crystal & space group & theory & result \\
\hline
BeZn3Se4 & P-4m2 & ML-r²SCAN and r²SCAN+rVV10 & electronic permittivity 6.20 \\
K4Rb2Ca3Hg3Br12F6 & P-1 & ML-r2SCAN meta-GGA & electronic permittivity by r2SCAN 2.88 \\
SnNiLi2O4 & P2/m & ML-PBEsol+U, on the structure from r²SCAN+U & electronic permittivity 4.05 \\
Ag3Zn2Rb3F16 & Ibca & ML-r2SCAN meta-GGA & electronic permittivity 3.03 \\
Be2SiO4 & R-3 & ML-r2SCAN meta-GGA & electronic permittivity 2.79 \\
Ba4OBr6 & P63mc & ML-HSE06 hybrid DFT & electronic permittivity 3.25 \\
cotunnite strontium fluoride & - & ML-r2SCAN meta-GGA & electronic permittivity 2.29 \\
SrSi4O9 & C2/m & ML-HSE06, on the structure from r²SCAN & electronic permittivity 2.67 \\